Approximate values from a learned model for materials that may not exist (not simulated directly):

ML-DFT (r2SCAN) run on ZnGeO4 (I4_1md) finished: volume = 9.63 Å³ per atom
ML-DFT (r2SCAN) run on amorphous Zr75Ti14Mg8Si3 (remark: a learned potential made the glass) finished: mean coordination = 12.2
ML-DFT (r2SCAN) run on KTa9Nb4Bi2 (P4/nmm) finished: Young's modulus = 74 GPa
ML-DFT (r2SCAN) run on Lu2SiO4(CO3) (P-1), (001) surface finished: estimated gap at face = 5.10 eV
ML-DFT (r2SCAN) run on Na2HfSeO2 (C2/m) finished: estimated least direct gap = 3.37 eV
ML-DFT (r2SCAN) run on NbSmO4 (P2/c) finished: hydrostatic bulk modulus = 156 GPa
ML-r2SCAN+rVV10 run on Cs2Sb4Te7 (P2_1/c) finished: distance to the next valence band = 0.007 eV
ML-r2SCAN shifted to the HSE06 gap run on ZnSAsBi (R3m) finished: refractive index at 589 nm (across c) = 4.15